None of the values below was calculated or measured; each is a machine-learned estimate of what the named method would yield. Some random noise has been added.

We consider a vacant site bordered by four N in substitutional positions in Ge after capturing an interstitial Cr atom (remark: all defects neutral), for which the ML-HSE06 interstitial-to-cluster binding energy is about 1.8 eV.
As for the nearest-neighbour pair of an extra B atom between lattice sites and the Te_Si substitutional defect in silicon, the neutral-pair binding energy with ML-HSE06 comes out at 1.2 eV.
At the ML-HSE06 level, the defect binding energy (pair and separate parts all uncharged, positive means bound) for the 1NN complex of an interstitial Hf atom with Pd at a site normally held by Ge in SiGe, ordered as zinc blende (the real alloy is random) is 2.3 eV.
[ML-HSE06] The incremental interstitial binding energy for Al at an interstitial site trapped by the C3V complex in silicon (remark: all defects neutral) is about 6.3 eV.
Within ML-HSE06, the incremental interstitial binding energy for a vacancy whose nearest neighbours include four Al in germanium after capturing interstitial Zr (remark: all defects neutral) comes to 1.94 eV.
